Surrogate-model predictions

Calculations on tetragonal CuAl₂(110)/orthorhombic BaSiO₃(001) with ML-r2SCAN+rVV10 (remark: this method failed a lab check: work of separation) yield a work of separation of 1.05 J/m².
Calculations on Cmcm NiB(010) on Pnma ZrGe(001) with ML-r2SCAN+rVV10 yield a work of separation of 2.21 J/m².
With ML-r2SCAN+rVV10, we obtain for cubic Li(110)/tetragonal SrGa₄(112) a work of separation of 1.42 J/m².
Calculations on R32 Ni3S2(10-11) on R-3 La4Ti3O12(10-14) with ML-r2SCAN+rVV10 (remark: this method failed a lab check: work of separation) yield a work of separation of 0.78 J/m².